Estimates, from a fitted model

For each compound: ML-estimated electrical resistivity [microhm-centimetres]; ML-estimated formation enthalpy [eV/atom]
EuNiSn₃: 48.5 -0.53
BiSb: 84 -0.03
TmSnPt: 44.7 -1.11
NdAuSi₂: 49.9 -0.68
La₀.₃₃Lu₀.₆₇As: 119 -1.58
Cr₂F (P6₃/mmc): 118 -1.11
Lu0.9Tm0.1 (R-3m): 73 -0.13
Zr₅Ge₄Pt (R3̄m): 110 -0.99
KZnBi: 187 -0.36
GdRu2B2: 60 -0.54
Y3Al7Ag2: 37.8 -0.49
PbCrPO: 452 -0.96
ErMn₄Ga₈: 89 -0.30
Li₃In: 18.3 -0.24
MgB₁.₈₉C₀.₁₁: 17.8 -0.23
ScNi₂Al₂C: 57 -0.60
GaCrPt: 95 -0.43
Pr₀.₉₆Er₀.₀₄Ni₀.₇₉Ir₁.₉₈: 97 -0.52
LuInNi: 52 -0.53
KNi2As2: 75 -0.43
CeSn₂B₂: 52 -0.46
Mg₀.₀₅Sc₀.₉₅: 85 -0.13
In₃Se₄: 187 -0.61
Eu₂SePd₃: 81 -1.06